Neural-network predictions for possibly hypothetical materials.

Crystal; Symmetry; Theory; Result
ZrPb3SeO4; #59; ML-r²SCAN; electronic contribution to the dielectric constant from r2SCAN 7.29
Na3Ga5Se6S4; P-1; ML-r²SCAN; electronic contribution to the dielectric constant from r2SCAN 5.04
Y2Nb3BiO13; #88; ML-HSE06, on the structure from r2SCAN+U; high-frequency dielectric constant 4.73
Rb11LaHgPb3Cl22; #12; ML-r²SCAN; electronic contribution to the dielectric constant from r2SCAN 2.70
Rb3Ga3Te2P2O17; P2/c; ML-HSE; high-frequency dielectric constant 2.85
BaCaGaTaO6; F-43m; ML-PBE0; high-frequency dielectric constant 4.06
Ag2H2P2O7; #70; ML-r2SCANh; high-frequency dielectric constant 2.78
InRuO4; #13; ML-r2SCAN and HSE06; high-frequency dielectric constant 6.62
Rb4CoAuS5; #63; ML-HSE; high-frequency dielectric constant 4.17
Sr4Al6O13; #217; ML-HSE; high-frequency dielectric constant 2.45
Li3PSe4; Pmn21; ML-r²SCAN; electronic contribution to the dielectric constant from r2SCAN 4.51
TlCa(SO4)(OH); #13; ML-HSE; high-frequency dielectric constant 2.98